{"compound": "a-La0.9Al0.1O1.5 on Ga2AsSb", "method": "ML-r²SCAN with hybrid band edges", "remark": "a learned potential made the glass; this method failed a lab check", "electron injection barrier [eV]": 2.59}
{"compound": "indium phosphide/In0.25Al0.75As0.75Sb0.25 heterojunction grown on GaAs(001)", "method": "ML-HSE06 with spin–orbit coupling", "remark": "this method failed a lab check", "VBM of the first layer relative to the second layer [eV]": -0.47}
{"compound": "Cu4NiTe4", "space_group": "I-42m", "method": "ML-HSE06", "predicted electronic band gap [eV]": 0.00}
{"compound": "La3SbN", "space_group": "Pm-3m", "system": "neutral Sb vacancy (VSb), antimony chemical potential at its upper limit", "method": "ML-r2SCAN", "formation energy [eV]": 4.20}
{"compound": "GaAl3P4", "space_group": "P-43m", "system": "Al and Ga on each other's sites, charge: 0", "method": "ML-r2SCAN", "formation energy of a pair of neighbouring anti-site defects [eV]": -0.06}
{"compound": "gallium antimonide/cadmium selenide heterojunction grown on GaSb(001)", "method": "ML-HSE06 with spin–orbit coupling", "remark": "this method failed a lab check", "VBM of the first layer relative to the second layer [eV]": 1.42}
{"compound": "monolayer platinum ditelluride on a ruthenium aluminide (110) electrode", "method": "ML-r²SCAN+rVV10", "work of adhesion W_adh for rigid separation [J/m2]": 1.86}
{"compound": "Ru2Te3O12", "space_group": "Cmm2", "system": "(010) surface", "method": "ML-RPBE", "RPBE adsorption energy of CO [eV]": -0.84}